Surrogate-model predictions for known or invented materials (not simulated directly)

We ran ML-r²SCAN+rVV10 on V_Te[0] in MgCu2GeTe3Se (Cmm2) and found that its vacancy-induced Δμ_tot is 0.001 μ_B.
We ran ML-r²SCAN on a neutral N vacancy in Cu3N (P6322) and found that its vacancy-induced Δμ_tot is 0.005 μ_B.
When V_O[0] in Pb3GaIr4O14 (R-3m) is calculated with ML-r²SCAN, the vacancy-induced Δμ_tot is -0.001 μ_B.
When a neutral N vacancy in KB4CN3 (P63/mmc) is calculated with ML-r²SCAN, the vacancy-induced Δμ_tot is 1.012 μ_B.